Compound & Theory & Remark & Valence-band offset (first layer minus the second layer) [eV] \\
\hline
GaAs–Zn0.125Mg0.875S heterointerface, (110) orientation, at the in-plane lattice constant of AlAs & ML-HSE06 with spin–orbit coupling & this method failed a lab check & 2.43 \\
AlAs0.3125Sb0.6875–In0.5Al0.3125Ga0.1875As0.875P0.125 heterointerface, (110) orientation, at the in-plane lattice constant of In0.5Al0.5As & ML-HSE06 with spin–orbit coupling & this method failed a lab check & 0.45 \\
GaAs0.1875Sb0.8125–Al0.5Ga0.5As0.5Sb0.5 heterointerface, (110) orientation, at the in-plane lattice constant of Zn0.0625Cd0.9375Se & ML-HSE06 with spin–orbit coupling & this method failed a lab check & 0.36 \\
Hg0.125Cd0.875S–In0.0625Al0.9375As0.9375Sb0.0625 heterointerface, (110) orientation, at the in-plane lattice constant of InP & ML-HSE06 with spin–orbit coupling & this method failed a lab check & -1.12 \\
GaAs0.5625Sb0.4375–GaAs0.5Sb0.5 heterointerface, (001) orientation, at the in-plane lattice constant of GaAs & ML-HSE06 with spin–orbit coupling & this method failed a lab check & -0.05 \\
Si0.6875Ge0.3125/Si0.75Ge0.25 on In0.3125Ga0.6875As(110) & ML-HSE06 with spin–orbit coupling & this method failed a lab check & 0.04 \\
In0.625Ga0.375As0.875P0.125–InAs0.75P0.25 heterointerface, (001) orientation, at the in-plane lattice constant of AlSb & ML-HSE06 with spin–orbit coupling & this method failed a lab check & 0.16 \\
Hg0.1875Zn0.6875Cd0.125Se–ZnSe0.9375Te0.0625 heterointerface, (110) orientation, at the in-plane lattice constant of Zn0.1875Mg0.8125S & ML-HSE06 with spin–orbit coupling & this method failed a lab check & 0.13 \\
GaAs0.3125P0.6875–AlAs0.5P0.5 heterointerface, (001) orientation, at the in-plane lattice constant of InP & ML-HSE06 with spin–orbit coupling & this method failed a lab check & 0.54 \\
InP/Al0.6875Ga0.3125As0.6875Sb0.3125 on In0.25Ga0.75As(001) & ML-HSE06 with spin–orbit coupling & this method failed a lab check & -0.44 \\
In0.4375Ga0.5625As0.9375Sb0.0625–Hg0.5Zn0.0625Mg0.4375Se heterointerface, (110) orientation, at the in-plane lattice constant of InP & ML-HSE06 with spin–orbit coupling & this method failed a lab check & 0.80 \\
In0.625Ga0.375As0.9375Sb0.0625–In0.6875Al0.0625Ga0.25As0.75Sb0.25 heterointerface, (001) orientation, at the in-plane lattice constant of AlAs & ML-HSE06 with spin–orbit coupling & this method failed a lab check & -0.25 \\
Al0.375Ga0.625As0.4375P0.5625–Al0.9375Ga0.0625As0.0625P0.9375 heterointerface, (001) orientation, at the in-plane lattice constant of GaAs & ML-HSE06 with spin–orbit coupling & this method failed a lab check & 0.46 \\
AlP0.4375Sb0.5625–In0.25Al0.75P heterointerface, (001) orientation, at the in-plane lattice constant of InAs0.5625P0.4375 & ML-HSE06 with spin–orbit coupling & this method failed a lab check & 0.43 \\
In0.1875Ga0.8125N–Al0.5625Ga0.4375N heterointerface, (0001) orientation, at the in-plane lattice constant of AlN & ML-HSE06 with spin–orbit coupling & this method failed a lab check & 0.79 \\
In0.1875Al0.8125Sb–In0.8125Ga0.1875P0.5Sb0.5 heterointerface, (001) orientation, at the in-plane lattice constant of GaAs & ML-HSE06 with spin–orbit coupling & this method failed a lab check & 0.18 \\
In0.625Ga0.375As0.875Sb0.125–In0.875Ga0.125P heterointerface, (001) orientation, at the in-plane lattice constant of GaAs & ML-HSE06 with spin–orbit coupling & this method failed a lab check & 0.77 \\
ZnO/Al0.3125Ga0.6875N on ZnO(0001) & ML-HSE06 with spin–orbit coupling & this method failed a lab check & 0.20 \\
GaAs0.0625Sb0.9375–GaAs heterointerface, (001) orientation, at the in-plane lattice constant of GaSb & ML-HSE06 with spin–orbit coupling & this method failed a lab check & 0.20 \\
InAs0.5P0.5–In0.5Al0.5As0.6875Sb0.3125 heterointerface, (001) orientation, at the in-plane lattice constant of InP & ML-HSE06 with spin–orbit coupling & this method failed a lab check & -0.33 \\
GaP0.5Sb0.5/Hg0.6875Cd0.3125S on Si0.875Ge0.125(001) & ML-HSE06 with spin–orbit coupling & this method failed a lab check & 0.98 \\
Ge0.96875Sn0.03125–Si0.65625Ge0.34375 heterointerface, (001) orientation, at the in-plane lattice constant of Si0.21875Ge0.78125 & ML-HSE06 with spin–orbit coupling & this method failed a lab check & 0.55 \\
In0.1875Al0.8125P–Al0.125Ga0.875P heterointerface, (001) orientation, at the in-plane lattice constant of Al0.625Ga0.375P & ML-HSE06 with spin–orbit coupling & this method failed a lab check & -0.31 \\
AlAs–In0.3125Al0.6875As0.6875P0.3125 heterointerface, (110) orientation, at the in-plane lattice constant of GaAs & ML-HSE06 with spin–orbit coupling & this method failed a lab check & -0.16 \\